{"compound": "β-Ga₀.₅Al₁.₅O₃/β-Ga₁.₂₅Al₀.₇₅O₃ (substrate: β-AlGaO₃(001))", "method": "an ML model of a dielectric-dependent hybrid + spin-orbit coupling", "remark": "this method failed a lab check", "electron barrier from the first layer into the second [eV]": -0.69}
{"compound": "β-Ga₁.₅Al₀.₅O₃/β-Al₁.₂₅In₀.₅Ga₀.₂₅O₃ (substrate: β-Al₀.₇₅In₀.₅Ga₀.₇₅O₃(010))", "method": "an ML model of a dielectric-dependent hybrid + spin-orbit coupling", "remark": "this method failed a lab check", "electron barrier from the first layer into the second [eV]": 0.01}
{"compound": "β-AlGa₀.₅In₀.₅O₃/β-AlGaO₃ (substrate: β-Al₀.₇₅In₀.₅Ga₀.₇₅O₃(010))", "method": "an ML model of a dielectric-dependent hybrid + spin-orbit coupling", "remark": "this method failed a lab check", "electron barrier from the first layer into the second [eV]": 0.90}
{"compound": "β-AlGaO₃/β-Ga₁.₇₅In₀.₂₅O₃ (substrate: β-Al₀.₂₅Ga₁.₇₅O₃(010))", "method": "an ML model of a dielectric-dependent hybrid + spin-orbit coupling", "remark": "this method failed a lab check", "electron barrier from the first layer into the second [eV]": -1.36}
{"compound": "KNbO3/LaAl0.5In0.5O3 on SrZrO3(001)", "method": "an ML model of a dielectric-dependent hybrid + spin-orbit coupling", "remark": "this method failed a lab check", "electron barrier from the first layer into the second [eV]": 2.91}
{"compound": "PbTi₀.₅Sn₀.₅O₃/La₀.₅Bi₀.₅In₀.₅Y₀.₅O₃ (substrate: BaZr₀.₇₅Sn₀.₂₅O₃(001))", "method": "an ML model of a dielectric-dependent hybrid + spin-orbit coupling", "remark": "this method failed a lab check", "electron barrier from the first layer into the second [eV]": 1.06}
{"compound": "β-Al0.25Ga1.75O3/β-Al0.5In0.5GaO3 on β-Al1.5In0.25Ga0.25O3(010)", "method": "an ML model of a dielectric-dependent hybrid + spin-orbit coupling", "remark": "this method failed a lab check", "electron barrier from the first layer into the second [eV]": -0.43}
{"compound": "β-Al₁.₂₅In₀.₂₅Ga₀.₅O₃/β-Al₁.₂₅In₀.₅Ga₀.₂₅O₃ (substrate: β-Al₀.₅Ga₁.₅O₃(010))", "method": "an ML model of a dielectric-dependent hybrid + spin-orbit coupling", "remark": "this method failed a lab check", "electron barrier from the first layer into the second [eV]": -0.40}
{"compound": "BaSn₀.₂₅Zr₀.₇₅O₃/BaSnO₃ (substrate: Ba₀.₅Sr₀.₅TiO₃(001))", "method": "an ML model of a dielectric-dependent hybrid + spin-orbit coupling", "remark": "this method failed a lab check", "electron barrier from the first layer into the second [eV]": -2.40}
{"compound": "PbGeO3/NaSbO3 on SrTiO3(001)", "method": "an ML model of a dielectric-dependent hybrid + spin-orbit coupling", "remark": "this method failed a lab check", "electron barrier from the first layer into the second [eV]": 0.93}
{"compound": "β-Ga₁.₇₅In₀.₂₅O₃/β-Al₀.₇₅In₀.₅Ga₀.₇₅O₃ (substrate: β-AlIn₀.₂₅Ga₀.₇₅O₃(001))", "method": "an ML model of a dielectric-dependent hybrid + spin-orbit coupling", "remark": "this method failed a lab check", "electron barrier from the first layer into the second [eV]": 0.20}
{"compound": "β-Al₀.₇₅In₀.₅Ga₀.₇₅O₃/β-Al₁.₂₅In₀.₅Ga₀.₂₅O₃ (substrate: β-Ga₂O₃(001))", "method": "an ML model of a dielectric-dependent hybrid + spin-orbit coupling", "remark": "this method failed a lab check", "electron barrier from the first layer into the second [eV]": 0.40}
{"compound": "β-Ga₁.₇₅Al₀.₂₅O₃/β-Al₁.₂₅In₀.₂₅Ga₀.₅O₃ (substrate: β-Al₀.₇₅In₀.₂₅GaO₃(2̄01))", "method": "an ML model of a dielectric-dependent hybrid + spin-orbit coupling", "remark": "this method failed a lab check", "electron barrier from the first layer into the second [eV]": 0.62}
{"compound": "β-In0.25Ga1.75O3/β-Al0.75Ga1.25O3 on β-Al0.75In0.25GaO3(001)", "method": "an ML model of a dielectric-dependent hybrid + spin-orbit coupling", "remark": "this method failed a lab check", "electron barrier from the first layer into the second [eV]": 0.79}
{"compound": "β-AlGa₀.₇₅In₀.₂₅O₃/β-AlGaO₃ (substrate: β-Al₁.₂₅In₀.₂₅Ga₀.₅O₃(001))", "method": "an ML model of a dielectric-dependent hybrid + spin-orbit coupling", "remark": "this method failed a lab check", "electron barrier from the first layer into the second [eV]": 0.41}
{"compound": "β-Ga₁.₇₅Al₀.₂₅O₃/β-Ga₂O₃ (substrate: β-Al₁.₅Ga₀.₅O₃(2̄01))", "method": "an ML model of a dielectric-dependent hybrid + spin-orbit coupling", "remark": "this method failed a lab check", "electron barrier from the first layer into the second [eV]": -0.20}